Neural-network predictions for possibly hypothetical materials (not simulated directly)

Q: What does ML-r2SCAN and r2SCAN+rVV10 give for Cs4TlInSb4 in Pnma?
A: The ion-clamped dielectric constant is 7.8.

Task: estimate the ML-r2SCAN and r2SCAN+rVV10 result for Ta₂AsS₁₀ in P2₁2₁2, no. 18.
Answer: ion-clamped dielectric constant 5.3